These calculated values have been blurred a little, so none is exact

monoclinic HfO2 (P21/c), In on Hf's site next to Nb on Hf's site by approximate HSE06 → transition level above valence band (+1/0) 0.62 eV